Rough figures, taken from calculations and perturbed at random

With approximate HSE06, we obtain for Sn at a site normally held by In adjacent to a vacancy on the In sublattice in InGaZnO4 (P2/m) (an ordered alloy) a complex binding energy, Sn_In(+1) + v_In(-3) → Sn_In–v_In(-2) of 1.48 eV.
With approximate HSE06, we obtain for the first-neighbour pair formed by one C atom in an interstitial position and one B atom in place of a host Si atom in 4H-SiC a transition level below conduction band (0/-1) of 0.33 eV.
With approximate HSE06, we obtain for an In atom occupying a Hf site in ferroelectric orthorhombic HfO2 (remark: some electrons of In_Hf(-3) may be the host's own; the host may rearrange around In_Hf(-3)) a transition level for -1/-3 relative to the VBM of 5.56 eV.
With approximate HSE06, we obtain for Ti substituting for Ga next to one Ca atom in place of a host Ga atom in beta-Ga2O3 (C2/m) a binding energy for E_F pinned at mid-gap of 0.97 eV.
With approximate HSE06, we obtain for substitutional Sc on the Ga site directly beside an empty N lattice site in wurtzite GaN (P63mc) a +1/0 level, VBM-referenced of 2.95 eV.
Calculations on a nearest-neighbor pair of strontium replacing a zirconium atom and niobium in place of one zirconium atom in monoclinic ZrO2 (P21/c) with approximate HSE06 yield a -1/-2 level, VBM-referenced of 3.81 eV.
With approximate HSE06, we obtain for Hf on Al's site next to Y on Al's site in alpha-Al2O3 (R-3c) (remark: some electrons of Hf_Al–Y_Al(-3) may be the host's own; some electrons of Hf_Al(-2) may be the host's own) an equilibrium binding energy at the conduction band's bottom of 1.03 eV.